We used a machine-learned model to estimate what the named method would give for every value below; these are not calculations or measurements. Some random noise has been added.

Modelling an interface holding 10.3 atoms of H per square nanometre between Sr(111) and W-terminated WC(0001) (tungsten carbide structure) (remark: not checked against measurements) with ML-r²SCAN, one finds that the relaxed film-substrate work of separation is about 1.62 J m⁻².
For a system consisting of the Pd(111)/PtCoO2(11-20) (delafossite structure) junction incorporating C at a dose of 6.1e14 cm^-2 (remark: not checked against measurements), the ML-r²SCAN relaxed separation work (lower of the values for leaving the impurity on the film or on the substrate) is 1.78 J m⁻².
Modelling the K(110)/Si-terminated La2SiO5(010) (X1 oxyorthosilicate structure) interface with a sheet density of 2.4e14 Ti atoms per cm² (remark: this method failed a lab check: a work of adhesion's change between two substrates) with ML-r2SCAN+rVV10, one finds that the relaxed separation work is 0.50 J m⁻².
For the Au(111)-on-B-terminated ReB2(0001) (rhenium diboride structure) interface carrying 3/4 ML of S (remark: this method has passed no lab check, and failed one on pairs that react), we find the ML-r2SCAN+rVV10 film-substrate work of separation (including relaxation, with the impurity remaining on the surface where it is more stable) to be about 0.9 J m⁻².
